Machine-learning estimates, not calculations

surrogate r2SCAN+rVV10 predicts that yttrium sesquicarbide (100) deposited on Ba₃TiS₅ (001) (remark: this method failed a lab check: work of separation) has an ideal work of separation of 1.5 J/m^2. surrogate r2SCAN+rVV10 gives P-3m1 HfS2(0001) on Fm-3m Cs2GeF6(110) an ideal work of separation of 0.2 J/m^2. surrogate r2SCAN+rVV10 gives lanthanum gallate (100) deposited on potassium magnesium hydride (110) an ideal work of separation of 2.1 J/m^2. surrogate r2SCAN+rVV10 gives the ruthenium (0001)–beryllium aluminate (101) interface (remark: this method failed a lab check: a work of adhesion's change between two substrates) an ideal work of separation of 1.5 J/m^2. surrogate r2SCAN+rVV10 predicts that platinum (111) deposited on potassium zinc fluoride (100) (remark: this method failed a lab check: work of separation) has an ideal work of separation of 0.9 J/m^2. surrogate r2SCAN+rVV10 gives molybdenum (110) deposited on yttrium iodide (0001) (remark: this method failed a lab check: work of separation) an ideal work of separation of 0.5 J/m^2. surrogate r2SCAN+rVV10 predicts that Sc₅Si₃ (10-10) deposited on niobium (110) has an ideal work of separation of 3.9 J/m^2. surrogate r2SCAN+rVV10 gives nickel (111) deposited on bismuth (0001) an ideal work of separation of 1.4 J/m^2.